These calculated values have been blurred a little, so none is exact

wurtzite AlN, Hf on Al's site next to Zr on Al's site by approximate HSE06 => thermodynamic charge transition level (+2/+1) from the valence band 3.45 eV
HfZrO4 (Pc), vacancy of O next to a vacancy of O, an ordered alloy by approximate HSE06 => thermodynamic charge transition level (+2/+1) from the valence band 3.55 eV
baddeleyite (ZrO2), Ti_Zr-O_i complex by approximate HSE06 => (+2/+1) level measured from the valence band maximum 1.05 eV
HfO2 (Pca21), complex of F substituting for O and Zr on the Hf sublattice at nearest-neighbour separation by approximate HSE06 => transition level above valence band (+1/0) 4.89 eV
bixbyite Sc2O3, N on O's site next to Si on Sc's site by approximate HSE06 (remark: N_O–Si_Sc(+6) may not be converged; the host may rearrange around N_O–Si_Sc(+6)) => ε(+6/+5) − E_V 0.78 eV
beta-Ga2O3 (C2/m), Hf on Ga's site next to N on O's site by approximate HSE06 => ε(+1/0) referenced to the valence band edge 1.79 eV
4H-SiC, N_C-N_i pair by approximate HSE06 => ε(+1/0) above the valence band maximum 1.01 eV
hexagonal La2O3, complex of a vacant O site and a H_i interstitial by approximate HSE06 (remark: the atom fills the vacancy) => transition level above valence band (+3/+1) 2.89 eV
zinc-blende GaAs, single In atom replacing Ga in the first coordination shell of an empty Ga lattice site by approximate HSE06 (remark: In_Ga–v_Ga can rearrange into a lower defect) => -1/-2 charge-state transition energy above the VBM 0.13 eV
rutile SnO2, Ca on Sn's site by approximate HSE06 => thermodynamic -1/-2 level above the valence band 0.95 eV
c-Si, nearest-neighbour pair of Mn at an interstitial site and one Au atom in place of a host Si atom by approximate HSE06 => +1/0 level, VBM-referenced -0.12 eV
zinc-blende InP, vacancy of In next to a vacancy of P by approximate HSE06 => 0/-2 charge-state transition energy above the VBM 1 eV